Estimates from a network trained on simulations (not first-principles results)

* Ag2Ga2TeSe3 (No. 5), substitutional F impurity at the Te site (FTe), at the defect's most favorable μ limit: ML-r2SCAN+rVV10 with HSE06 band edges (remark: further charges may be stable) formation energy in the 0 charge state with the Fermi level at the valence band maximum 2.12 eV
* Al4SnO7 (No. 31), substitutional Nb impurity at the Sn site (NbSn), at the defect's most favorable μ limit: ML-r2SCAN with HSE06 band edges (remark: further charges may be stable) formation energy in the 0 charge state with the Fermi level at the valence band maximum 3.18 eV
* NaSmSe2 (R-3m), Sm vacancy, in the growth that favours it most: ML-r2SCAN with HSE06 band edges (remark: further charges may be stable) formation energy in the 0 charge state with the Fermi level at the valence band maximum 2.96 eV
* CdAs2 (No. 98), H at an interstitial site (H_i), at the defect's most favorable μ limit: ML-r2SCAN+rVV10 with HSE06 band edges (remark: further charges may be stable) formation energy in the 0 charge state with the Fermi level at the valence band maximum 1.66 eV
* MoTe2 (No. 187), substitutional Tm impurity at the Te site (TmTe), at the defect's most favorable μ limit: ML-r2SCAN+rVV10 with HSE06 band edges (remark: further charges may be stable) formation energy in the 0 charge state with the Fermi level at the valence band maximum 3.08 eV
* Sr2ZnGeTe3S (No. 8), S vacancy (VS), at the defect's most favorable μ limit: ML-r2SCAN+rVV10 with HSE06 band edges (remark: further charges may be stable) formation energy in the 0 charge state with the Fermi level at the valence band maximum 1.69 eV
* Rb2SiTeSe2 (C2/m), interstitial Te, in the growth that favours it most: ML-r2SCAN+rVV10 with HSE06 band edges (remark: further charges may be stable) formation energy in the 0 charge state with the Fermi level at the valence band maximum 0.85 eV
* InAl3P4 (P-43m), Pm on In's site, in the growth that favours it most: ML-r2SCAN with HSE06 band edges (remark: further charges may be stable) formation energy in the 0 charge state with the Fermi level at the valence band maximum 2.31 eV
* CdZnSe2 (No. 115), substitutional Ni impurity at the Cd site (NiCd), at the defect's most favorable μ limit: ML-r2SCAN+rVV10 with HSE06 band edges (remark: further charges may be stable) formation energy in the 0 charge state with the Fermi level at the valence band maximum 0.52 eV
* Bi3GaO6 (No. 206), substitutional F impurity at the O site (FO), at the defect's most favorable μ limit: ML-r2SCAN with HSE06 band edges (remark: further charges may be stable) formation energy in the 0 charge state with the Fermi level at the valence band maximum 0.91 eV
* Rh2Ge3Se3 (No. 148), substitutional Au impurity at the Se site (AuSe), at the defect's most favorable μ limit: ML-r2SCAN with HSE06 band edges (remark: further charges may be stable) formation energy in the 0 charge state with the Fermi level at the valence band maximum 1.55 eV
* Ca5Ga2As6 (Pbam), C on As's site, in the growth that favours it most: ML-r2SCAN with HSE06 band edges (remark: further charges may be stable) formation energy in the 0 charge state with the Fermi level at the valence band maximum 3.18 eV